Compound  Symmetry  Functional  Bulk modulus B [GPa]
Cu8In2Pd3Ti  I4/mmm, no. 139  ML-DFT-PBEsol  158
Ir4O12Pb5S12Sr5  P-3m1, no. 164  ML-DFT (r2SCAN)  68